Surrogate-model predictions

hexagonal MnSb(10-10)/c-BN(110) | estimated r2SCAN+rVV10 (remark: this method failed a lab check: work of separation) | work of separation: 0.4 J m⁻²